Rough figures, taken from calculations and perturbed at random.

Using approximate r2SCAN meta-GGA, we find that the Eb (energy released on pairing) for (Al_Si–Sn_Si)⁰ formed from Al_Si⁰ + Sn_Si⁰ for Al at the Si position adjacent to Sn at the Si position in alpha-quartz silicon dioxide (No. 154) is about 0.53 eV.
In approximate HSE06 hybrid DFT, the bulk-to-interface segregation energy ΔE_seg (GaN bulk reference) associated with Al₀.₂₅Ga₀.₇₅N on (0001) GaN with O substitution for N at the interface (2.85×10¹⁴ cm⁻²) is about -0.01 eV.
In the approximate r²SCAN+rVV10 with HSE06 band edges description of 1L-MoSi₂N₄/1L-W₀.₅Mo₀.₅Se₂, the conduction-band offset (MoSi₂N₄ minus Mo₀.₅W₀.₅Se₂) is 0.1 eV.
We consider substitutional Se on Ge or Si sites at the Si₀.₅Ge₀.₅/Ge(001) interface (1.55×10¹⁴ cm⁻²) (remark: the alloy is an ordered stand-in), for which the approximate r2SCAN meta-GGA energy change on moving the impurity from the main interface site to the Ge site in the second atomic layer of Si₀.₅Ge₀.₅ is -0.01 eV.
For Fe at the Ga position adjacent to Zn at the Ga position in beta-gallium(III) oxide (No. 12), the approximate PBE0 (0/−1) CTL above the VBM is about 1.76 eV.
For the Eb (energy released on pairing) for (Ge_Zr–Y_Zr)⁰ formed from Ge_Zr⁺¹ + Y_Zr⁻¹ for Ge at the Zr position adjacent to Y at the Zr position in monoclinic zirconium dioxide, the approximate HSE06 hybrid DFT value is about 0.49 eV.
